{"formula": "amorphous Zn81Ta19 oxide", "xc": "ML-DFT-r2SCAN", "remark": "a learned potential made the glass", "static relative permittivity": 15}
{"formula": "(GeO2)0.556(Nb2O5)0.183(SiO2)0.26 glass", "xc": "ML-DFT-r2SCAN", "remark": "a learned potential made the glass", "static relative permittivity": 8}